Estimates, from a fitted model

# ML-estimated C_44 [GPa]
Dy$_{0.03}$Tb$_{0.97}$ 21.7
Ge$_{0.02}$Si$_{0.98}$S$_{2}$ 11.3
Ni$_{2}$PrB$_{2}$N 75
Cs$_{6}$BTe$_{3}$I$_{3}$Br$_{18}$ 7.5
Zr0.9Lu0.1C0.94 151
Co0.6Ni0.4 98
BaH$_{2}$S$_{2}$ (P-3m1) 10.7
TlIr$_{5}$P 49.7
Te$_{3}$FeCo 34.6
Ga$_{2}$Cr 42.9
Zr1.8Mo0.2B2S2O5 40.6
K3Ge5Mo3Au 23.9
Ti0.93Ni1.07 44.4
Ti$_{0.33}$V$_{0.67}$ 31.0
Dy$_{0.7}$La$_{0.3}$ 18.2
VCdIr5 136
Nb$_{0.024}$Al$_{0.776}$Rh$_{6.32}$W$_{0.88}$ 157
Ta$_{2}$Ti 37.2
F 1.66
BiAgCs$_{2}$F$_{6}$ 13.4
cesium ozonide 4.01
Ni$_{54}$Co$_{23}$Al$_{23}$ 121
GaAsSe$_{4}$ 20.9
NiSiRh 92
potassium hexabromopalladate(IV) 8.9
CaF3Tl 22.4
Fe0.16Ni0.84 122
Pd$_{3}$Zn 82
Ca$_{2.99}$Mg$_{0.01}$Fe$_{1.97}$Al$_{0.03}$Si$_{3}$O$_{12}$ 83
Fe$_{0.64}$Mn$_{0.36}$ 122
Cd$_{2}$Ge (Fm-3m) 25.9
Rh$_{0.04}$Ru$_{0.96}$ 188